Surrogate-model predictions

Q: What does ML-HSE give for the chlorine-selenium pair (Cl_O–Se_O) in β-gallium(III) oxide [C2/m]?
A: The pairing energy (positive = bound) for (Cl_O-Se_O)^{+1} from Cl_O^{+1} + Se_O^{0} is 0.04 eV.

Task: estimate the ML-estimated HSE result for Re on In's site next to a vacancy of P in zinc-blende InP [F-43m].
Answer: pairing energy (positive = bound) for (Re_In-V_P)^{0} from Re_In^{+1} + V_P^{-1} 1.06 eV

Task: estimate the estimated HSE result for the calcium-indium pair (Ca_Zr–In_Zr) in monoclinic zirconium dioxide.
Answer: pairing energy (positive = bound) for (Ca_Zr-In_Zr)^{-1} from Ca_Zr^{0} + In_Zr^{-1} 0.57 eV

Q: What does ML-predicted HSE give for Cl on N's site next to Mn on Al's site in wurtzite AlN [P63mc]?
A: The pairing energy (positive = bound) for (Cl_N-Mn_Al)^{-1} from Cl_N^{0} + Mn_Al^{-1} is 0.99 eV.

Task: estimate the estimated HSE result for Mo on La's site next to Re on Al's site in rhombohedral LaAlO3 [R-3c].
Answer: pairing energy (positive = bound) for (Mo_La-Re_Al)^{+2} from Mo_La^{+1} + Re_Al^{+1} 0.39 eV

Q: What does ML-HSE give for the aluminum-niobium pair (Al_Hf–Nb_Hf) in zircon-type hafnium orthosilicate?
A: The pairing energy (positive = bound) for neutral pair from neutral constituents is 3.36 eV.

Q: What does ML-estimated HSE give for Ba on Hf's site next to Be on Hf's site in monoclinic HfO2 [P21/c]?
A: The pairing energy (positive = bound) for (Ba_Hf-Be_Hf)^{-3} from Ba_Hf^{-1} + Be_Hf^{-2} is 1.46 eV.

Task: estimate the estimated HSE result for the silicon-chromium pair (Si_Sb–Cr_i) in gallium antimonide-I.
Answer: pairing energy (positive = bound) for (Si_Sb-Cr_i)^{-1} from Si_Sb^{-1} + Cr_i^{0} 0.2 eV

Task: estimate the ML-estimated HSE result for Ca on In's site next to N on O's site in bixbyite In2O3 [Ia-3].
Answer: pairing energy (positive = bound) for (Ca_In-N_O)^{+3} from Ca_In^{-1} + N_O^{+4} 1.99 eV

Task: estimate the ML-estimated HSE result for the indium-zinc pair (In_Ti–Zn_Ti) in rutile titania [P42/mnm].
Answer: pairing energy (positive = bound) for (In_Ti-Zn_Ti)^{-1} from In_Ti^{-1} + Zn_Ti^{0} 0.23 eV

Q: What does estimated HSE give for the zinc-lithium pair (Zn_Si–Li_i) in β-silicon nitride?
A: The pairing energy (positive = bound) for (Zn_Si-Li_i)^{-1} from Zn_Si^{-2} + Li_i^{+1} is 1.75 eV.

Q: What does surrogate HSE give for a germanium divacancy (V_Ge–V_Ge) in rutile germania [P42/mnm]?
A: The pairing energy (positive = bound) for Fermi level at the conduction band minimum is -4.33 eV.